Machine-learning estimates, not calculations

We ran estimated r²SCAN+rVV10 on orthorhombic Nb2C(100) grown on C15 YNi2(110) and found that its work of separation W_sep is 3.7 J m⁻². When hexagonal GaS(0001) grown on trigonal BiPO4(10-10) is calculated with estimated r²SCAN+rVV10, the work of separation W_sep is 0.1 J m⁻².